Estimates, from a fitted model

# ML-estimated band gap energy [electron-volts]
Rb2CdSiS4 3.45
Ba0.37Eu0.63TiO3 2.07
CaSb4O11 3.82
PdH8O4Cl2 2.71
S6 Sn1 Te2 Tl2 1.63
RbLi2Sb 1.42
Cd4 Cl6 O13 S6 4.71
Bi1 In3 S6 1.57
Ge2 Na1 P3 1.76
LiGa0.79In0.21Te2 1.90
Ca2 Mg1 P2 2.07
Tm2ZnS3.2Se0.8 2.60
Al2 O2 Se1 3.89
Br2 O11 Ru8 0.64
Ba1.96Sr0.04ZnO3 4.02
SnH5CI2.24Br0.76N2 1.75